Machine-learning estimates, not calculations

At the ML-predicted r2SCAN+rVV10 level, Fm-3m NiSi2(111) on P6/mmm LaGa2(0001) shows a separation work of 2.6 J/m2. According to ML-predicted r2SCAN+rVV10, TiC(100)/Th(111) has a separation work of 2.9 J/m2. According to ML-predicted r2SCAN+rVV10, CaPdF6(01-12)/BaWO4(101) has a separation work of 0.4 J/m2. According to ML-predicted r2SCAN+rVV10, I4/mmm BaO2(001) on P63mc BeO(10-10) has a separation work of 0.5 J/m2. According to ML-predicted r2SCAN+rVV10, ThGe(100)/YF3(010) (remark: this method failed a lab check: work of separation) has a separation work of 0.7 J/m2. According to ML-predicted r2SCAN+rVV10, the interface between Be(0001) and ZnGa2O4(001) (remark: this method failed a lab check: a work of adhesion's change between two substrates) has an ideal work of separation (W_sep) of 1.1 J/m2. According to ML-predicted r2SCAN+rVV10, PtGeSe(100)/CdZnTe2(001) [zincblende (100)] has a separation work of 0.8 J/m2. According to ML-predicted r2SCAN+rVV10, LiPd(10-10)/β-Co(100) has a separation work of 3.1 J/m2. At the ML-predicted r2SCAN+rVV10 level, P63/mmc PtSn(10-10) on I-42d ZnSiAs2(110) (remark: this method failed a lab check: work of separation) shows a separation work of 1.6 J/m2. According to ML-predicted r2SCAN+rVV10, Cu(110)/MgI2(0001) (remark: this method failed a lab check: work of separation) has a separation work of 0.4 J/m2. According to ML-predicted r2SCAN+rVV10, Fm-3m PtSn2(111) on Pm-3m RbGeI3(110) (remark: this method failed a lab check: work of separation) has a separation work of 0.3 J/m2. According to ML-predicted r2SCAN+rVV10, Cu3Au(111) on MoC(10−10) (tungsten carbide structure) (remark: this method has passed no lab check, and failed one on pairs that react) has an ideal work of separation (W_sep) of 3.3 J/m2. According to ML-predicted r2SCAN+rVV10, Ti2O(10-10)/AlGa3N4(010) [wurtzite (11-20)] (remark: this method failed a lab check: work of separation) has a separation work of 3.5 J/m2. According to ML-predicted r2SCAN+rVV10, the interface between Sb(0001) and ReB2(10−10) (remark: this method has passed no lab check, and failed one on pairs that react) has an ideal work of separation (W_sep) of 1.7 J/m2. At the ML-predicted r2SCAN+rVV10 level, Ir3Si(001)/Hf(10-10) shows a separation work of 5.9 J/m2. At the ML-predicted r2SCAN+rVV10 level, NbAu2(11-20)/FePd(001) shows a separation work of 4.1 J/m2. According to ML-predicted r2SCAN+rVV10, C2/m TaSb2(001) on Pm-3m SrMg(110) has a separation work of 2 J/m2. At the ML-predicted r2SCAN+rVV10 level, Zr(0001)/Ru(10-10) shows a separation work of 5.7 J/m2. According to ML-predicted r2SCAN+rVV10, the interface between CuZn(110) and ZnF2(100) (remark: this method has passed no lab check, and failed one on pairs that react) has an ideal work of separation (W_sep) of 0.4 J/m2. At the ML-predicted r2SCAN+rVV10 level, Ta2AlC(0001)/PrPt2(111) shows a separation work of 4 J/m2. At the ML-predicted r2SCAN+rVV10 level, Mg4Nb2O9(0001)/Bi2TeO6(110) shows a separation work of 1.5 J/m2. According to ML-predicted r2SCAN+rVV10, TmAu(110)/CaMoO4(001) (remark: this method failed a lab check: work of separation) has a separation work of 1.6 J/m2. According to ML-predicted r2SCAN+rVV10, P63/mmc Cr2AlC(0001) on Pnma GeS(100) (remark: this method failed a lab check: work of separation) has a separation work of 2.7 J/m2. According to ML-predicted r2SCAN+rVV10, P63/mmc Ta2GaC(0001) on Pbcn Mo2C(010) has a separation work of 5.3 J/m2. According to ML-predicted r2SCAN+rVV10, Mo(100)/Cu2ZnSnSe4(100) (remark: this method failed a lab check: work of separation) has a separation work of 3.2 J/m2. According to ML-predicted r2SCAN+rVV10, MoC(10-10)/ZnSe2(100) (remark: this method failed a lab check: work of separation) has a separation work of 1.4 J/m2. At the ML-predicted r2SCAN+rVV10 level, RuO2(110)/VN(100) shows a separation work of 2.2 J/m2. According to ML-predicted r2SCAN+rVV10, Pd7Se2(001)/LaN(100) (remark: this method failed a lab check: work of separation) has a separation work of 2.2 J/m2. At the ML-predicted r2SCAN+rVV10 level, Ti2O(01-11)/ZrSi2(010) shows a separation work of 3.7 J/m2. At the ML-predicted r2SCAN+rVV10 level, TiO(201)/Bi(0001) shows a separation work of 1.4 J/m2. At the ML-predicted r2SCAN+rVV10 level, Cu3Au(100)/TiB(101) shows a separation work of 3.9 J/m2. According to ML-predicted r2SCAN+rVV10, Im-3m Cr(110) on P6/mmm NbAu2(10-10) has a separation work of 4.3 J/m2.